Machine-learning estimates, not calculations

4H-SiC (P63mc, #186), arsenic interstitial migration, +3 charge state by surrogate HSE06 hybrid DFT → migration barrier 2.79 eV